HfRu(100) [Pm-3m]/Si2N2O(110) [Cmc21] stack; ML-r²SCAN+rVV10 (remark: this method failed a lab check); separation work 2.9 J m-2
WSi2(001) [I4/mmm]/Sc2Se3(111) [Fddd] stack; ML-r²SCAN+rVV10 (remark: this method failed a lab check); separation work 1.0 J m-2
AlGaAs2(100) [P-4m2] [zincblende (110)]/CuGaSe2(101) [I-42d] stack, coincidence cell 2; ML-r²SCAN+rVV10 (remark: this method failed a lab check); separation work 0.8 J m-2
Si3Ge(210) [P-4m2] [diamond structure (310)]/MgO(100) [Fm-3m] stack, coincidence cell 2; ML-r²SCAN+rVV10 (remark: this method failed a lab check); separation work 0.7 J m-2
Pt5Se4(10-2) [P21/c]/La2O2S(0001) [P-3m1] stack; ML-r²SCAN+rVV10 (remark: this method failed a lab check); separation work 0.8 J m-2
RbSmSe2(0001) [R-3m]/ScPdSb(110) [F-43m] stack; ML-r²SCAN+rVV10 (remark: this method failed a lab check); separation work 0.3 J m-2
P-1 In4Sn3O12(001) on Pm-3m BaSnO3(110); ML-r²SCAN+rVV10 (remark: this method failed a lab check); separation work 2.0 J m-2
Cmcm BaPdS2(110) on R-3m KErTe2(0001); ML-r²SCAN+rVV10 (remark: this method failed a lab check); separation work 0.6 J m-2